Machine-learning estimates, not calculations

We ran ML-predicted HSE06 on the 1NN complex of Fe on the In sublattice with the Ga_P substitutional defect in cubic InP in F-43m (remark: shallow levels aren't counted) and found that its E(+1/0) − E_VBM is 0.62 eV.
We ran ML-HSE06 on a nearest-neighbor pair of substitutional scandium on the hafnium sublattice and bromine substituting for oxygen in monoclinic HfO2 (remark: shallow levels aren't counted) and found that its location of ε(+3/+2) above the valence band edge is 0.13 eV.